These calculated values have been blurred a little, so none is exact.

For the change in the band discontinuities ΔE$_v$ and ΔE$_c$ (Al$_{0.25}$Ga$_{0.75}$As minus GaAs) for Sb incorporated on the As sublattice at the Al$_{0.25}$Ga$_{0.75}$As-on-GaAs(001) interface (1.56 x 10^14 cm^-2), the approximate r2SCAN meta-GGA value is about 0.0 eV.
What does approximate r2SCAN meta-GGA give for the vacancy–solute binding energy (positive values indicate attraction) of vacancy-mediated palladium diffusion on the iridium sublattice in fcc Ir? 0.04 eV.
If approximate r2SCAN meta-GGA is used for vacancy-mediated vanadium diffusion on the iridium sublattice in fcc Ir, the resulting single-vacancy formation energy is 1.5 eV.
With the approximate HSE06 hybrid DFT functional, the (1+/0) level relative to the valence band maximum for C on N's site next to Si on B's site in h-BN (P63/mmc) works out to 1.78 eV.
Within the approximate r2SCAN+rVV10 approximation, the W$_{sep}$ for Ag$_3$PO$_4$(100) on Pb$_2$ZrTiO$_6$(110) [perovskite (100)] takes the value 1.36 J m-2.
Note that the approximate HSE06 hybrid DFT (0/1-) level relative to the valence band maximum for scandium substituting for silicon adjacent to gallium substituting for silicon (Sc$_\text{Si}$–Ga$_\text{Si}$) in 4H-CSi (P6$_3$mc, hexagonal) is 0.62 eV.
Turning to 1L-MoSe$_2$ in contact with Sb(01$\bar{1}$2), the approximate r2SCAN+rVV10 unrelaxed work of separation W$_{sep}$ amounts to about 0.98 J m-2.
Approximate r2SCAN meta-GGA | vacancy-mediated tantalum diffusion on the gold sublattice in fcc Au | activation energy of the diffusion coefficient | about 2.2 eV
Estimated segregation energy with respect to a bulk site for Ga_Si in the film at the a-Ti$_{0.50}$Si$_{0.50}$/Si interface (sample 8, site 13, neighbors: 6 Ti, 1 Si) (approximate HSE06+SOC): about -0.93 eV.
The approximate r2SCAN+rVV10 with HSE06 band edges number for the barrier height for electrons going from the bottom layer to the top layer of a vertical MoSe$_2$/GeH heterostructure of monolayers is about -1.10 eV.
Q: What is the approximate r2SCAN meta-GGA lowest calculated energy vs. the NN pair (charge -2, separation 4.72 Å) for nitrogen substituting for oxygen adjacent to calcium substituting for yttrium (N$_\text{O}$–Ca$_\text{Y}$) in C-type O$_3$Y$_2$? A: about -0.21 eV.
For the segregation energy with respect to a bulk site for the Al_Si defect coordinated to 1 Hf and 4 Si at site 1 in plane 2 of Si/a-Hf$_{0.50}$Si$_{0.50}$ junction sample 2, the approximate r2SCAN (VASP, relaxed, spin orbit: False) value is -1.1 eV.
Within approximate r2SCAN meta-GGA, the metastable (6+/5+) level relative to the valence band maximum for nitrogen substituting for oxygen (N$_\text{O}$) in ordered Hf$_{0.5}$Zr$_{0.5}$O$_2$ (Pc, monoclinic, chemically ordered alloy) (remark: the host may rearrange around N_O(+5); N_O(+5) may not be converged) comes to about -0.57 eV.
The electron Schottky barrier obtained with approximate r2SCAN+rVV10 with HSE06 band edges for 1L-MoSi$_2$N$_4$ in contact with HfTe$_2$ (remark: this method failed a lab check: a barrier's change between two contacts, against spectra) is 1.10 eV.
For a system consisting of N migration by the interstitial mechanism in SiC (F-43m, 3C, charge 0, unpaired electrons: 1), the approximate HSE06 hybrid DFT three-dimensional migration energy is about 1.81 eV.
